Estimates, from a fitted model

Columns: ML-estimated heat of formation [eV/atom]; ML-estimated thermal conductivity k [W/mK]; ML-estimated elastic modulus E [gigapascals]; ML-estimated highest optical phonon frequency [wavenumbers]
Cd2Si 0.02, 7.4, 83, 208
Ni2Pt -0.09, 90, 219, 263
NbYF₈ -3.6, 1.8, 63, 750
Rb₄HgBr₆ -1.6, 0.45, 15.4, 163
Ga2Fe2S5 -0.77, 3.6, 69, 447
Gd₃InS₆ -1.9, 1.2, 84, 347
LaCo₃ -0.10, 9, 79, 267
Ga₆As -0.09, 17, 84, 257
BaLa₂Sc₂S₇ -2.4, 1.1, 88, 375
K₂NaDyCl₆ -2.4, 1.0, 25.9, 281
CaCrSe₄ -0.9, 1.4, 46.5, 319
K₂Pd₃Ag₄I₁₂O₂₄ -0.55, 0.9, 42.1, 709
LaSbSe₂Br₂ (No. 14) -1.3, 0.54, 34.1, 229
Li₃IN₂ -0.66, 2.4, 39.4, 1193
AgAs2Sn (Fm-3m) -0.02, 12, 63, 186
MgSb -0.37, 2.9, 58, 243
tantalum dinitride -0.8, 29, 506, 825
Cs₃N -0.11, 0.77, 10.2, 281
SrBr2(H2O)2 -1.5, 1.2, 32.6, 2601
K₇AuSe₁₅S₅ -0.62, 0.63, 21.9, 394
Pd2Sb -0.50, 15, 68, 195
Ga0.14Mn0.86O2 -1.9, 9, 218, 766
Au2Ge 0.00, 19, 64, 188
BaCe₀.₉₇Y₀.₀₃O₂.₉₇₅ -3.5, 3.1, 139, 549
ruthenium nitride 0.08, 49, 304, 517
RbCa₂Cl₅ -2.6, 1.4, 24.7, 273
SbI₅ -0.17, 0.49, 13.3, 191
YN2 -1.1, 14, 219, 1256
FeH₃O₃ -1.3, 4.8, 104, 3265
La₂SnCl₈ -2.3, 0.61, 36.4, 252
RhSi₂ -0.50, 42, 135, 346
HfS₁.₉Te₀.₁ (No. 164) -1.7, 4.7, 63, 335